About these data: all values are estimated by a machine-learned model of the named method and are neither calculated nor measured. Some random noise has been added.

Checked the ML-predicted r2SCAN dopant segregation energy (positive if the dopant prefers the semiconductor interior to every interface site) for substitutional P in the interfacial region of Pd2Ga/Si(110) (remark: an idealized interface) and got -0.7 eV.
For Ga on the Ge sublattice at the buried interface of Ir2Si-covered Ge(001) (remark: an idealized interface), the energy of segregation (dopant at the optimal interface site minus dopant in the semiconductor) at the ML-predicted r2SCAN level of theory is -0.1 eV.
The bulk-to-interface transfer energy (dopant energy at the best interface site minus that in the semiconductor) that ML-predicted r2SCAN assigns to one N atom in an interstitial position at the interface of MoN on Si(001) (remark: an idealized interface) is -1.09 eV.
The entry for one Co atom in an interstitial position at the Si(001) face beneath a layer of VGe2 (remark: an idealized interface) records the ML-predicted r2SCAN segregation energy (dopant energy at the best interface site minus that inside the semiconductor) as -1.55 eV.
Applied to the H interstitial at the buried interface of amorphous Si0.9Ge0.1O2-covered Si(001) (remark: an idealized interface; a learned potential made the glass), ML-predicted r2SCAN gives the interfacial segregation energy as -2.1 eV.
The bulk-to-interface segregation energy obtained with ML-predicted r2SCAN for one Zn atom in an interstitial position at the boundary between Si(001) and a film of amorphous Si0.7Ge0.3O2 (remark: an idealized interface; a learned potential made the glass) is -2.67 eV.
The ML-predicted r2SCAN data give the segregation energy (dopant energy at the best interface site minus that inside the semiconductor) for one S atom in place of a host Si atom at the boundary between Si(111) and a film of Ru (remark: an idealized interface) as -1.5 eV.
If ML-predicted r2SCAN is used for one P atom in place of a host Si atom at the interface that SiGe(001) forms with ZrIr3 (relaxed from COD 1523584) (remark: an idealized interface), the resulting interface segregation energy (referenced to the dopant inside the semiconductor, negative if the best interface site attracts it) is about -1.0 eV.
Using ML-predicted r2SCAN, we find that the segregation energy per dopant atom for the F_i defect at an interface site in the amorphous Ta0.6Si0.4O2.3/Si(001) stack (remark: an idealized interface; a learned potential made the glass) is about -1.7 eV.
